formula; method; remark; result
AgNbO3/KTa0.5Nb0.5O3, pseudomorphic on KTa0.75Sb0.25O3(001); an ML model of a dielectric-dependent hybrid + spin-orbit coupling; this method failed a lab check; electron barrier from the first layer into the second 0.28 eV
RhSn–6H-SiC(0001) interface; ML-r2SCAN with HSE06 band edges; this method failed a lab check; electron barrier 1.22 eV